Machine-learning estimates, not calculations

## LuRh₂(110) (Fd-3m) on top of Bi₄Si₃O₁₂(110) (I-43d)
estimated r2SCAN+rVV10 results
remark: this method failed a lab check: work of separation
W_sep: 2.16 J/m2

## Im-3m V(100) on Pnma TiB(001)
estimated r2SCAN+rVV10 results
W_sep: 6.81 J/m2